Estimated by a model fitted to DFT

estimated HSE06 run on α-quartz SiO2, Te on O's site next to a vacancy of Si finished: binding energy for Te_O(0) + v_Si(-1) → Te_O–v_Si(-1) = 7.38 eV
ML-HSE06 run on hafnon (HfSiO4), N on O's site next to interstitial Na finished: fixed-charge binding energy (q = +1) = 0.21 eV
ML-HSE06 run on HfZrO4 in Pc, extra O atom between lattice sites and N substituting for O side by side, an ordered alloy finished: association energy for N_O(-1) + O_i(-2) → N_O–O_i(-3) = -0.02 eV
estimated HSE06 run on 4H-SiC in P63mc, Au_Si-Zn_Si complex finished: binding energy with pair and constituents neutral = 0.52 eV
ML-predicted HSE06 run on monoclinic HfO2, vacant Hf site in the first coordination shell of an extra N atom between lattice sites (remark: shallow levels aren't counted) finished: transition level above valence band (-1/-2) = 2.12 eV
ML-r2SCAN run on germanium, P_Ge-V_Ge pair [-2] finished: migration barrier = 1.23 eV
estimated HSE06 run on bixbyite Sc2O3, first-neighbour pair formed by one Cu atom in place of a host Sc atom and N at an interstitial site (remark: shallow levels aren't counted) finished: transition level above valence band (+1/0) = 2.15 eV
ML-estimated HSE06 run on diamond, nearest-neighbor pair of interstitial N and a vacancy on the C site (remark: shallow levels aren't counted) finished: E(+1/0) − E_VBM = 1.21 eV
ML-predicted HSE06 run on wurtzite BeO in P63mc, nearest-neighbour configuration of one Ca atom in place of a host Be atom and F at a site normally held by O finished: charge-conserving binding energy for Ca_Be(0) + F_O(-1) → Ca_Be–F_O(-1) = 1.84 eV
ML-HSE06 run on cuprite Cu2O, nearest-neighbor pair of a Ga_Cu substitution and Ga at a Cu site finished: energy released by the reaction Ga_Cu(0) + Ga_Cu(0) → Ga_Cu–Ga_Cu(0) = 0.08 eV
ML-r2SCAN run on NiSi, Si-site Pd with an adjacent Si vacancy, orthorhombic finished: migration energy = 1.75 eV
ML-predicted HSE06 run on bixbyite In2O3, 1NN complex of substitutional O on the In site with F at a site normally held by O (remark: shallow levels aren't counted) finished: +2/+1 level relative to the VBM = 1.73 eV
ML-estimated HSE06 run on InGaZnO4 in P2/m, extra H atom between lattice sites and a single As atom replacing Zn side by side, an ordered alloy finished: binding energy of the complex formed via As_Zn(+2) + H_i(+1) → As_Zn–H_i(+3) = -0.52 eV
estimated HSE06 run on wurtzite GaN, single F atom replacing N as a nearest neighbour of substitutional Hf on the Ga site finished: binding energy (positive if they attract) (Fermi level at the conduction band's bottom) = 0.52 eV
ML-estimated HSE06 run on zinc-blende GaP, C substituting for Ga and one Ga atom in place of a host P atom on neighbouring sites (remark: shallow levels aren't counted) finished: transition level below conduction band (+1/0) = 1.65 eV
ML-HSE06 run on β-Ga2O3, complex of Fe at a Ga site and a C interstitial (remark: shallow levels aren't counted) finished: ε(+2/+1) above the valence band maximum = 2.1 eV
ML-predicted HSE06 run on diamond cubic silicon in Fd-3m, N substitutional neighboring an interstitial vanadium atom (remark: shallow levels aren't counted) finished: transition level ε(0/1+) measured from the VBM = 0.54 eV
ML-HSE06 run on zinc-blende BAs, Al_B-Fe_i complex finished: binding energy (positive if they attract) (Fermi level at the conduction band's bottom) = 0.17 eV
ML-HSE06 run on periclase (MgO), Fe atom at an interstitial site beside Y in place of one Mg atom (remark: shallow levels aren't counted) finished: position of the +4/+3 level above the VBM = 0.81 eV
ML-estimated HSE06 run on α-Al2O3, Ge on Al's site next to interstitial N (remark: shallow levels aren't counted) finished: thermodynamic charge transition level (+2/+1) from the valence band = 2.32 eV
estimated HSE06 run on monoclinic ZrO2 in P21/c, Zn on Zr's site next to a vacancy of Zr finished: binding energy of the pair in charge state -4 = 0.12 eV
ML-predicted HSE06 run on wurtzite ZnO in P63mc, Ni_i interstitial beside silver on the zinc site finished: pair binding energy (Ag_Zn(0) + Ni_i(+1) → Ag_Zn–Ni_i(+1)) = 1.31 eV
estimated r2SCAN run on Si3N4 in P63/m, Zn on interstitial sites [+2], β-phase finished: migration energy = 0.03 eV
ML-HSE06 run on ZB InP, Li at an interstitial site with one Cl atom in place of a host P atom as its nearest neighbour finished: E_B (neutral) = 0.17 eV